Surrogate-model predictions

Within ML-r2SCAN+rVV10, CdTe(110)/AgCd2GaS4(100) is found to have a work per unit area to separate the interface into two free surfaces of 0.4 J m-2.
Within ML-r2SCAN+rVV10, Ti2AlC(0001)/ZrS(001) is found to have a work per unit area to separate the interface into two free surfaces of 3 J m-2.
Within ML-r2SCAN+rVV10, Tm(10-11)/Sc3InN(111) is found to have a work per unit area to separate the interface into two free surfaces of 2.7 J m-2.
Within ML-r2SCAN+rVV10, P63/mmc Pt2Si3(0001) on Fm-3m TbN(100) (remark: this method failed a lab check: work of separation) is found to have a work per unit area to separate the interface into two free surfaces of 2.2 J m-2.
Within ML-r2SCAN+rVV10, Rh2P(111)/LaBr3(10-10) (remark: this method failed a lab check: work of separation) is found to have a work per unit area to separate the interface into two free surfaces of 0.5 J m-2.
Cu(110)/Ti9Se2(100) was studied in ML-r2SCAN+rVV10, where its work per unit area to separate the interface into two free surfaces equals 3.8 J m-2.
Ca4P2O(101)/CuInSe2(110) was studied in ML-r2SCAN+rVV10, where its work per unit area to separate the interface into two free surfaces equals 0.8 J m-2.
WSi2(001)/Zr9S2(001) was studied in ML-r2SCAN+rVV10, where its work per unit area to separate the interface into two free surfaces equals 4.2 J m-2.
Au(100)/IrSi(101) was studied in ML-r2SCAN+rVV10, where its work per unit area to separate the interface into two free surfaces equals 2.7 J m-2.
Au(110)/KrF2(101) was studied in ML-r2SCAN+rVV10 (remark: this method failed a lab check: work of separation), where its work per unit area to separate the interface into two free surfaces equals 1.5 J m-2.
Au(100)/TiAl(101) was studied in ML-r2SCAN+rVV10, where its work per unit area to separate the interface into two free surfaces equals 3.6 J m-2.
Within ML-r2SCAN+rVV10, Cr(110) on B-ended HfB2(0001) (aluminium diboride structure) (remark: this method has passed no lab check, and failed one on pairs that react) is found to have a reversible work per unit area to separate the interface into two free surfaces of 5.6 J m-2.
Ag(111)/VNi3(112) was studied in ML-r2SCAN+rVV10, where its work per unit area to separate the interface into two free surfaces equals 3 J m-2.
Within ML-r2SCAN+rVV10, La(111) on MoSi2(001) (molybdenum disilicide structure) (remark: this method has passed no lab check, and failed one on pairs that react) is found to have a reversible work per unit area to separate the interface into two free surfaces of 3.3 J m-2.
Pb2ZrTiO6(110) [perovskite (100)]/Cu2ZnSnSe4(100) was studied in ML-r2SCAN+rVV10, where its work per unit area to separate the interface into two free surfaces equals 0.4 J m-2.
Within ML-r2SCAN+rVV10, YB4(100)/Sm(0001) is found to have a work per unit area to separate the interface into two free surfaces of 2.7 J m-2.
Within ML-r2SCAN+rVV10, a Sb(0001) coating on Ta2O5(111) (B-type pentoxide structure) (remark: this method failed a lab check: a work of adhesion's change between two substrates) is found to have a reversible work per unit area to separate the interface into two free surfaces of 0.3 J m-2.
Within ML-r2SCAN+rVV10, MnBi(10-10)/Co2Al9(001) is found to have a work per unit area to separate the interface into two free surfaces of 1.6 J m-2.
Within ML-r2SCAN+rVV10, CuAl2(211)/HoTl(100) is found to have a work per unit area to separate the interface into two free surfaces of 2.7 J m-2.
Within ML-r2SCAN+rVV10, ZrRu(110)/InGaP2(112) [zincblende (110)] (remark: this method failed a lab check: work of separation) is found to have a work per unit area to separate the interface into two free surfaces of 2.8 J m-2.
Nb3Al2C(100)/BaTiF6(10-10) was studied in ML-r2SCAN+rVV10 (remark: this method failed a lab check: work of separation), where its work per unit area to separate the interface into two free surfaces equals 1 J m-2.
ScGe(010)/cubic TaN(100) was studied in ML-r2SCAN+rVV10, where its work per unit area to separate the interface into two free surfaces equals 1.8 J m-2.
BaNbO3(100)/TiAl(001) was studied in ML-r2SCAN+rVV10, where its work per unit area to separate the interface into two free surfaces equals 4.1 J m-2.
Within ML-r2SCAN+rVV10, Pd3Sn(100)/SrHg(110) is found to have a work per unit area to separate the interface into two free surfaces of 2.7 J m-2.
LiPd(0001)/Sb2Te3(0001) was studied in ML-r2SCAN+rVV10 (remark: this method failed a lab check: work of separation), where its work per unit area to separate the interface into two free surfaces equals 1.5 J m-2.
Within ML-r2SCAN+rVV10, Ti5Te4(100)/CaSb2O6(10-11) (remark: this method failed a lab check: work of separation) is found to have a work per unit area to separate the interface into two free surfaces of 1.3 J m-2.
Within ML-r2SCAN+rVV10, RbGeI3(100)/BeTe(100) is found to have a work per unit area to separate the interface into two free surfaces of 0.7 J m-2.
Within ML-r2SCAN+rVV10, RbErS2(0001)/KPrTe2(0001) is found to have a work per unit area to separate the interface into two free surfaces of 0.8 J m-2.
a Sr(111) coating on B-terminated TaB2(0001) (aluminium diboride structure) was studied in ML-r2SCAN+rVV10 (remark: this method has passed no lab check, and failed one on pairs that react), where its reversible work per unit area to separate the interface into two free surfaces equals 2.6 J m-2.
I4/m Ti5Se4(110) on Fd-3m Ge(110) was studied in ML-r2SCAN+rVV10 (remark: this method failed a lab check: work of separation), where its work per unit area to separate the interface into two free surfaces equals 1.1 J m-2.
Cmc21 Si2N2O(110) on Fmmm Cs2P3(001) was studied in ML-r2SCAN+rVV10, where its work per unit area to separate the interface into two free surfaces equals 0.7 J m-2.
Within ML-r2SCAN+rVV10, Sn(100)/Sc2C(10-10) is found to have a work per unit area to separate the interface into two free surfaces of 2 J m-2.